Output of a DFT surrogate for possibly hypothetical materials (not simulated directly).

an ML model of a dielectric-dependent hybrid + spin-orbit coupling run on β-Ga2O3/β-Al1.25Ga0.75O3 on β-Al0.75Ga1.25O3(−201) (remark: this method failed a lab check) finished: valence band offset of β-Ga2O3 with respect to β-Al1.25Ga0.75O3 = 0.32 eV